Surrogate-model predictions

| crystal | symmetry | case | theory | remark | result |
|---|---|---|---|---|---|
| Ge | Fd-3m | interstitial Hf in the 0 charge state, diamond-cubic | ML-HSE06 | - | migration barrier 1.8 eV |
| diamond | - | interstitial Zn carrying total charge 0 | estimated HSE06 | - | migration enthalpy 2.17 eV |
| monoclinic HfO2 | - | first-neighbour pair formed by interstitial Ni and As substituting for O | estimated HSE06 | shallow levels aren't counted | depth of the +3/+2 level below the CBM 3.73 eV |
| β-Si3N4 | - | Nb_Si substitutional defect as a nearest neighbour of a vacancy left by a missing N atom | ML-predicted HSE06 | - | binding energy for Nb_Si(-1) + v_N(-1) → Nb_Si–v_N(-2) 2.96 eV |
| Ga2O3 | C2/m | Sr_Ga bound to a nearest-neighbour Ga vacancy, q = -4, β-phase | ML-predicted HSE06 | - | activation energy for migration 2.34 eV |
| 4H-SiC | P63mc | Al at a site normally held by Si immediately neighbouring Al occupying one Si site | surrogate HSE06 | - | binding energy with the Fermi level at mid-gap -0.52 eV |
| CaF2 | - | N(i) in charge state -3, fluorite-type | surrogate HSE06 | - | migration enthalpy 1.53 eV |
| zinc-blende GaSb | F-43m | C on Sb's site next to interstitial vanadium (V, which isn't a vacancy) | ML-HSE06 | - | pairing energy (positive means attraction) for Fermi energy at the conduction band edge 0.4 eV |
| bixbyite Sc2O3 | - | one Cu atom in an interstitial position immediately neighbouring the K interstitial | ML-HSE06 | - | equilibrium binding energy at the conduction band's bottom 0.37 eV |
| corundum (Al2O3) | - | Sr on Al's site next to interstitial Cr | ML-HSE06 | shallow levels aren't counted | transition level below conduction band (0/-1) 2.39 eV |
| GaN | P63mc | O on interstitial sites [-2], wurtzite | estimated r2SCAN | - | activation energy for migration 1.65 eV |
| 2H-WS2 | - | Nb_W-Re_W complex | ML-HSE06 | - | binding energy for Nb_W(-1) + Re_W(+1) → Nb_W–Re_W(0) 0.43 eV |
| 3C-GaP | - | Ga monovacancy paired with Ca on the Ga sublattice at nearest-neighbour distance | estimated HSE06 | - | reaction energy gain for Ca_Ga(-1) + v_Ga(0) + h⁺ → Ca_Ga–v_Ga(0) 1.33 eV |
| SiGe, ordered as zinc blende (the real alloy is random) | - | B on Ge's site next to Bi on Si's site | ML-predicted HSE06 | - | binding energy, neutral complex from neutral partners 1.69 eV |
| La2O3 | - | Ga interstitial in charge state -1, hexagonal | ML-predicted r2SCAN | - | rate-limiting migration barrier 0.74 eV |
| Hf0.5Zr0.5O2 in hafnia's polar orthorhombic form, with Hf and Zr in alternate (001) planes | - | B_Zr-C_O pair | ML-predicted HSE06 | - | binding energy with the Fermi level at the conduction band's bottom 0.02 eV |
| InGaZnO4 | P2/m | Cd at a Ga site beside As in place of one O atom, an ordered alloy | ML-estimated HSE06 | - | charge-conserving binding energy for As_O(+3) + Cd_Ga(-1) → As_O–Cd_Ga(+2) 1.75 eV |
| α-quartz SiO2 | P3221 | 1NN complex of Y occupying one Si site with Be occupying one Si site | surrogate HSE06 | - | pair binding energy for a Fermi level at the conduction band's bottom -1.65 eV |
| bulk 2H-MoS2 | - | Ga on S's site next to interstitial Na | ML-HSE06 | - | energy gain upon Ga_S(0) + Na_i(+1) → Ga_S–Na_i(+1) 0.17 eV |
| cuprite Cu2O | - | Sr substituting for Cu adjacent to the Cl_i defect | estimated HSE06 | shallow levels aren't counted | ε(+1/0) − E_V 0.33 eV |
| monoclinic ZrO2 | P21/c | Nb on Zr's site next to S on O's site | ML-HSE06 | - | complex binding energy for total charge +5 -0.44 eV |
| rhombohedral LaAlO3 | - | 1NN complex of an extra Be atom between lattice sites with the C_O substitutional defect | ML-predicted HSE06 | - | complex binding energy, C_O(-1) + Be_i(+2) → C_O–Be_i(+1) 1.41 eV |
| rutile SnO2 | P42/mnm | Ca_Sn-F_O complex | surrogate HSE06 | - | fixed-charge binding energy (q = +1) 0.94 eV |
| In2O3 | Ia-3 | Ta migration by the vacancy mechanism, bixbyite, on In's site, paired with a vacancy of In, charge -1 | ML-r2SCAN | - | energy barrier for diffusion (excluding formation) 3.05 eV |